# Properties predicted by machine learning for materials that may not exist

[ML-r2SCAN+rVV10] aluminum silicon titanium oxide glass (Si/(Al+Si+Ti) = 0.43, Ti/(Al+Si+Ti) = 0.1) (remark: a learned potential made the glass): energy of formation ΔEf = -3.07 eV per atom